Machine-learning estimates, not calculations

surrogate r2SCAN+rVV10 gives a Pnma IrSi(010)/Fm-3m Ag(110) stack an ideal work of separation (W_sep) of 2.4 J/m^2.
surrogate r2SCAN+rVV10 predicts that a P-62m TaN(11-20)/P-3m1 Sb2Te(0001) stack has an ideal work of separation (W_sep) of 0.4 J/m^2.
surrogate r2SCAN+rVV10 predicts that P-3m1 Co2AlSi2(0001) on Fddd Ag2SO4(001) (remark: this method failed a lab check: work of separation) has an ideal work of separation (W_sep) of 1.4 J/m^2.
surrogate r2SCAN+rVV10 predicts that a Fm-3m LaS(100)/P4_2/ncm AuI(001) stack (remark: this method failed a lab check: work of separation) has an ideal work of separation (W_sep) of 0.7 J/m^2.
surrogate r2SCAN+rVV10 predicts that a P-6m2 ZrTe(10-10)/P2_12_12_1 BeO2H2(011) stack (remark: this method failed a lab check: work of separation) has an ideal work of separation (W_sep) of 0.3 J/m^2.
surrogate r2SCAN+rVV10 predicts that a Fm-3m Co(100)/I4/m Ta4N5(001) stack has an ideal work of separation (W_sep) of 2.5 J/m^2.
surrogate r2SCAN+rVV10 gives a Fm-3m HfC(100)/I4/mmm KrF2(101) stack (remark: this method failed a lab check: work of separation) an ideal work of separation (W_sep) of 4 J/m^2.
surrogate r2SCAN+rVV10 gives an I4_1md NbP(103)/Cmcm LaRh(010) stack an ideal work of separation (W_sep) of 2.1 J/m^2.